| Crystal | Symmetry | Case | Method | Remark | Result |
|---|---|---|---|---|---|
| Ta with Au in solid solution (600 K) | - | - | ML-r²SCAN | - | ΔG_seg (bulk → GB) -0.55 eV |
| Cu(001)/zircon-structured ScPO₄(100) | - | - | ML-r²SCAN+rVV10 | this method failed a lab check | ideal work of separation 0.70 J/m^2 |
| KNdS₂ | R3̄m | calculated at 300 K | ML-r²SCAN+rVV10 | - | κ_lat without phonon-isotope scattering 4.6 W m-1 K-1 |
| Na₅CuO₂Te | P4/mmm | neutral missing O atom, O-rich chemical potentials | ML-r²SCANh | - | energy of formation 4.83 eV |
| film of Cu(100) on AlInP₂(100) [zincblende (110)] | - | - | ML-r²SCAN+rVV10 with HSE06 band edges | this method failed a lab check | n-SBH 1.00 eV |
| Mg₂SiO₄(101) covered by Ho(0001) | - | - | ML-r²SCAN+rVV10 | this method failed a lab check | ideal work of separation 1.81 J/m^2 |
| Gd₃Mg₂ | C2/m | - | ML-r²SCAN | - | intraband plasma frequency 2.00 eV |
| YNb5SiO11 | C2/c | - | ML-r²SCAN | - | electron effective mass m* 3.6 m_e |
| Zn₂SnO₄(011) [spinel (111)] covered by AlInP₂(100) [zincblende (110)] | - | - | ML-r²SCAN+rVV10 with HSE06 band edges | - | valence band offset E_v(film) − E_v(substrate) 1.81 eV |
| amorphous Si34Zn34Al18Ga14 oxide | - | - | ML-r²SCAN+rVV10 | a learned potential made the glass | elastic modulus 87 GPa |
| Sr/GaN(0001) contact | - | - | ML-r²SCAN | - | interfacial energy per unit area (γ_int) 0.61 J/m^2 |
| YGaN₂ | Pna2₁ | (011) slab | ML-r²SCAN | - | γ_surf 1.42 J/m^2 |